Values estimated by a neural network for known or invented materials (not simulated directly)

We ran ML-r²SCAN+rVV10 on C12H10SnN12 (space group P-1, triclinic) and found that its effective hole mass is 7.4 m_0.
When Fe4Ni3O8 (space group I4/mmm) is calculated with ML-r²SCAN+U, the effective hole mass is 3.5 m_0.
When Ba2MgSeO6 (space group Cc, monoclinic) is calculated with ML-r²SCAN+U, the effective hole mass is 3.20 m_0.
When C6Te2F12 (space group P21/c, monoclinic) is calculated with ML-r²SCAN+rVV10, the effective hole mass is 2.61 m_0.
We ran ML-r²SCAN+rVV10 on Fr7CsKTiGa7Se17 (space group P1, triclinic) and found that its effective hole mass is 5.3 m_0.
When CdHf(ScO3)2 (space group R-3, rhombohedral) is calculated with ML-DFT-r2SCAN, the effective hole mass is 1.80 m_0.
We ran ML-r²SCAN+rVV10 on CaBi2O(BO3)2 (space group Pnma, orthorhombic) and found that its effective hole mass is 1.96 m_0.
When Tl2Zn(SO4)2·6H2O (space group P21/c, monoclinic) is calculated with ML-DFT-r2SCAN, the effective hole mass is 5.9 m_0.